Estimates, from a fitted model

For each compound: ML-estimated bandgap [eV]; ML-estimated mean atomic volume [Å³/atom]; ML-estimated formation enthalpy [eV per atom]; ML-estimated highest zone-center phonon frequency [cm-1]
GaNaS₄Sr₂: 3.53 23.7 -1.77 360
K2HfCu2O4: 2.80 16.95 -2.02 770
ordered EuHgS₀.₅Se₄.₅Si: 1.87 25.9 -0.96 470
Al₂Be₃S₁₈Sn₆: 2.57 22.3 -0.78 610
Cd₆SSe₅: 1.77 27.4 -0.74 270
Ga₀.₅Ag₁.₅Se₂.₁: 0.99 24.7 -0.27 250
K0.06Cu2.94AsS4: 1.36 18.60 -0.24 370
Br₄MgRb₂: 5.98 34.4 -1.99 240